Learned estimates of DFT results for possibly hypothetical materials (not calculations)

Compound; Symmetry; Theory; ε(0)
CsCr2TcMo5O16; P-3; ML-r2SCAN+U and HSE06; 10